Formula  Symmetry  Case  Functional  Remark  Result
LiCl(001) (rock salt type)/Ti(0001) interface  -  -  ML-r²SCAN+rVV10 with HSE06 band edges  -  n-type SBH 2.5 eV
RbLiNpMo₄S₁₃  C2/m  -  ML-r²SCAN+rVV10  -  effective mass (holes) 3 m₀
amorphous Zr34Nb33Ni33 oxide  -  -  ML-r²SCAN  a learned potential made the glass  total dielectric constant (electronic + ionic) 21
Sr(111) on Ca-ended CaZrO3(010) (orthorhombic perovskite structure)  -  -  ML-r²SCAN+rVV10 with HSE06 band edges  -  n-type SBH 0.9 eV
CaMg₃Ga₂Ta₂O₁₂  Pn3̄  -  ML-r²SCAN  -  effective mass (holes) 5 m₀
LaGaGeO₅  P6₃/m  -  ML-r²SCAN  -  lattice contribution to the thermal conductivity at room temperature (directional average, single isotope per element, r2SCAN + BTE) 5 W/mK
Pd₂Ga/GaN(0001) contact  -  -  ML-r²SCAN with HSE06 band edges  this method failed a lab check  n-type SBH 1.1 eV
Cs₂S₂  Pbam  -  ML-HSE06  -  ion-clamped dielectric constant 3.3
Ba3CdSe4  P4/mmm  -  ML-r²SCAN+rVV10  -  effective mass (holes) 0.9 m₀
Y12Sn5S28  P1  -  ML-r²SCAN+rVV10  without LO-TO splitting  highest optical phonon frequency at Γ 391 1/cm
YMn₂Co₂B  Cmm2  -  ML-r²SCAN  -  estimated energy gap 0.0 eV
Sc₂Ir₃Ge  R3̄m  (011̄2) facet  ML-r²SCAN  -  work function φ 4.2 eV